Machine-learning estimates, not calculations

[surrogate r2SCAN meta-GGA] tetragonal ZrO2 (space group P42/nmc), nitrogen–vacancy pair moving on the oxygen sublattice, tetragonal, +1 charge state: migration barrier = 1.13 eV